Estimates for ideal, clean interfaces

monoclinic SrBi₂O₄ (100)/orthorhombic Ag₂SeO₄ (011) stack / ML-r2SCAN+rVV10 / interface separation energy 0.54 J/m^2
trigonal SrMg₂As₂ (0001)/trigonal CaZn₂P₂ (10-11) stack / ML-r2SCAN+rVV10 / interface separation energy 0.91 J/m^2
Hf (0001) bonded to LaInO₃ (001) / ML-r2SCAN+rVV10 (remark: this method failed a lab check: a work of adhesion's change between two substrates) / work of interfacial separation per unit area 3.93 J/m^2
tetragonal Mo₃B₂ (110)/body-centered cubic Nb (110) stack / ML-r2SCAN+rVV10 / interface separation energy 5.41 J/m^2
Al (001) bonded to zinc blende-structured BN (110) / ML-r2SCAN+rVV10 (remark: this method failed its lab check) / work of interfacial separation per unit area 1.18 J/m^2
ζ-Fe2N-type V₂C (110)/tetragonal InGaSb₂ (100) [zincblende (110)] stack / ML-r2SCAN+rVV10 (remark: this method failed a lab check: work of separation) / interface separation energy 3.25 J/m^2
tetragonal Zr₂Ni (110)/hexagonal Mg (10-10) stack / ML-r2SCAN+rVV10 / interface separation energy 2.31 J/m^2
cubic NaCl (100)/orthorhombic Bi₂TeO₆ (010) stack / ML-r2SCAN+rVV10 / interface separation energy 0.72 J/m^2
L12-ordered CuAu₃ (100)/hexagonal Zn (10-10) stack / ML-r2SCAN+rVV10 / interface separation energy 2.44 J/m^2
hexagonal La (0001)/palmierite-type Ba₃V₂O₈ (0001) stack / ML-r2SCAN+rVV10 (remark: this method failed a lab check: work of separation) / interface separation energy 0.75 J/m^2
Au (111) bonded to rutile-structured GeO₂ (101) / ML-r2SCAN+rVV10 (remark: this method failed a lab check: a work of adhesion's change between two substrates) / work of interfacial separation per unit area 0.75 J/m^2
orthorhombic ScSi (010)/hexagonal MoN (10-11) stack / ML-r2SCAN+rVV10 / interface separation energy 2.69 J/m^2
MgCu2-type YNi₂ (111)/orthorhombic BaPd (010) stack / ML-r2SCAN+rVV10 / interface separation energy 1.72 J/m^2
Ni (111) bonded to LaGaO₃ (100) / ML-r2SCAN+rVV10 (remark: this method failed a lab check: a work of adhesion's change between two substrates) / work of interfacial separation per unit area 1.68 J/m^2
Fm-3m Rb2O(111) on Pnma Sb2Se3(100) / ML-r2SCAN+rVV10 / interface separation energy 0.33 J/m^2
Fm-3m HoAs(100) on Pmn21 WTe2(001) / ML-r2SCAN+rVV10 / interface separation energy 0.45 J/m^2
MgCu2-type YNi₂ (100)/tetragonal Ni₂B (211) stack / ML-r2SCAN+rVV10 / interface separation energy 3.68 J/m^2
cubic MgPd (100)/SiC (100) [F-43m] stack / ML-r2SCAN+rVV10 (remark: this method failed a lab check: work of separation) / interface separation energy 4.45 J/m^2
cubic PbTe (110)/cubic SrTiO₃ (110) stack / ML-r2SCAN+rVV10 / interface separation energy 0.51 J/m^2
cubic Fe (110)/α-GaF₃ (01-12) stack / ML-r2SCAN+rVV10 (remark: this method failed a lab check: work of separation) / interface separation energy 0.97 J/m^2
monoclinic NbSb₂ (20-1)/face-centered cubic Pt (111) stack / ML-r2SCAN+rVV10 / interface separation energy 2.92 J/m^2
Fm-3m Ag(100) on P42/m PdS(001) / ML-r2SCAN+rVV10 (remark: this method failed a lab check: work of separation) / interface separation energy 1.67 J/m^2
Im-3m W(110) on P63/m Nb3S4(11-20) / ML-r2SCAN+rVV10 / interface separation energy 2.29 J/m^2
L12 ScRh₃ (110)/cubic TlBr (110) stack / ML-r2SCAN+rVV10 (remark: this method failed a lab check: work of separation) / interface separation energy 1.65 J/m^2
orthorhombic Cr₃C₂ (001)/orthorhombic Bi₂SiO₅ (100) stack / ML-r2SCAN+rVV10 (remark: this method failed a lab check: work of separation) / interface separation energy 3.1 J/m^2
hexagonal Ru (10-11)/orthorhombic InI (001) stack / ML-r2SCAN+rVV10 (remark: this method failed a lab check: work of separation) / interface separation energy 1.66 J/m^2
R-3 Mo3Te4(10-11) on Pm-3m TbZn(110) / ML-r2SCAN+rVV10 / interface separation energy 1.92 J/m^2
orthorhombic Cu₂GeTe₃ (121)/cubic ScNiBi (110) stack / ML-r2SCAN+rVV10 (remark: this method failed a lab check: work of separation) / interface separation energy 1.54 J/m^2
hexagonal Mg (0001)/monoclinic Pt₅Se₄ (001) stack / ML-r2SCAN+rVV10 / interface separation energy 1.88 J/m^2
face-centered cubic Au (110)/monoclinic XeF₄ (10-2) stack / ML-r2SCAN+rVV10 (remark: this method failed a lab check: work of separation) / interface separation energy 0.96 J/m^2
face-centered cubic Th (100)/hexagonal HfB₂ (11-20) stack / ML-r2SCAN+rVV10 / interface separation energy 3.95 J/m^2
orthorhombic NiSi (001)/cubic LaSb (100) stack / ML-r2SCAN+rVV10 / interface separation energy 1.71 J/m^2